Values estimated by a neural network:

Calculations on (TeH4)(Te3O4) (P21/c) with ML-r2SCAN+rVV10 shifted to the HSE06 gap yield a static refractive index n(0) of 2.5.
With ML-r²SCAN, we obtain for Al$_2$AgCu (P4/mmm, #123) an Im ε$_{inter}$ at ħω = 1.5 eV of 35.
Calculations on glassy Se-Ge-Te (43 at.% Ge and 12 at.% Te, balance Se) with ML-r2SCAN+rVV10 (remark: a learned potential made the glass) yield a bond length averaged over all bonds of 2.50 Å.
With ML-r²SCAN, we obtain for YSc$_2$Si$_6$Rh$_9$ (P$\bar{4}$m2, #115) an optical dielectric constant (real part, 633 nm) of 3.
Calculations on N$_3$H$_{12}$Zn$_4$F$_{11}$ (C2, #5) with ML-r2SCAN+U yield an estimated minimum vertical gap between the valence and conduction bands of 5.0 eV.
Calculations on TiCoCs$_2$S$_4$ (Fddd, #70) with ML-r2SCAN+rVV10 shifted to the HSE06 gap yield an α at 589 nm (direct transitions only) of 0 per μm.
With ML-r²SCAN, we obtain for Ga$_2$PoS$_4$ (I4/m, #87) a crystallographic density D$_x$ of 4.6 g/cm3.
Calculations on CdAg$_2$SiSe$_2$S$_2$ (C2, #5) with ML-r2SCAN+rVV10 and r2SCAN yield a largest longitudinal piezoelectric charge coefficient of 9 pC/N.